Predictions of a model fitted to DFT for real and hypothetical materials (not simulated directly).

compound	symmetry	system	method	remark	result
ReAlGe	I4mm	Sb on Ge's site, in the growth that favours it most	ML-r2SCAN with HSE06 band edges	further charges may be stable	defect formation enthalpy with the Fermi energy at midgap 1.33 eV
a-Zn0.8B0.2O1.1/4H-SiC interface	-	-	ML-r2SCAN with hybrid band edges	a learned potential made the glass; this method failed a lab check	conduction band offset (Zn0.8B0.2O1.1 relative to 4H-SiC) -1.19 eV